Surrogate-model predictions

An As-on-Al substitution next to a Ba-on-Al substitution in theta-Al2O3 (space group C2/m) was studied in ML-estimated DFT-HSE06 (remark: shallow levels aren't counted), where its (+/2+) defect level above the top of the valence band equals 0.74 eV. As on Si's site next to interstitial Cu in diamond cubic Si (space group Fd-3m) was studied in ML-DFT-HSE06 (remark: shallow levels aren't counted), where its (0/+) defect level above the top of the valence band equals 0.76 eV. C on O's site next to Ni on Hf's site in HfO2 (space group Pca21) was studied in estimated DFT-HSE06 (remark: shallow levels aren't counted), where its (-/0) defect level above the top of the valence band equals 3.74 eV. Within surrogate DFT-HSE06, a Mg-on-C substitution next to an interstitial O atom in 4H-SiC (remark: shallow levels aren't counted) is found to have a (2+/3+) defect level above the top of the valence band of 0.01 eV.